ML-HSE06, on the structure from r²SCANh gives ErBiO3 (R3c) an electronic permittivity in HSE06 of 4.58. ML-r²SCAN+rVV10 predicts that Ir5Bi2 (Cmcm) has a bulk modulus of 104 GPa.